Estimates for ideal, clean interfaces

According to ML-predicted r2SCAN+rVV10, a Pm-3m PdCu3 (110)/Pmc21 InGaN2 (010) [wurtzite (10-10)] stack (remark: this method failed a lab check: work of separation) has a work of separation W_sep of 2.34 J/m^2.
At the ML-predicted r2SCAN+rVV10 level, a P213 PdGa (110)/Fm-3m CaF2 (110) stack (remark: this method failed a lab check: work of separation) shows a work of separation W_sep of 0.62 J/m^2.
According to ML-predicted r2SCAN+rVV10, Zr (0001) on VN (001) (remark: this method has passed no lab check, and failed one on pairs that react) has a work of separation W_sep of 3.56 J/m^2.
At the ML-predicted r2SCAN+rVV10 level, P-4m2 InGaSb2(001) [zincblende (100)] on P6/mmm Li3N(11-20) shows a work of separation W_sep of 1.49 J/m^2.
At the ML-predicted r2SCAN+rVV10 level, a Fm-3m ScS (100)/P-3m1 Sb2Te (0001) stack shows a work of separation W_sep of 0.68 J/m^2.
According to ML-predicted r2SCAN+rVV10, a Pmc21 AlGaN2 (010) [wurtzite (10-10)]/F-43m CuCl (100) stack has a work of separation W_sep of 0.92 J/m^2.
According to ML-predicted r2SCAN+rVV10, V(110) on CaO(110) (rock salt structure) (remark: this method failed a lab check: a work of adhesion's change between two substrates) has a work of separation W_sep of 2.31 J/m^2.
At the ML-predicted r2SCAN+rVV10 level, a Fm-3m Co2MnSi (110)/P21/m TiS3 (10-1) stack (remark: this method failed a lab check: work of separation) shows a work of separation W_sep of 1.8 J/m^2.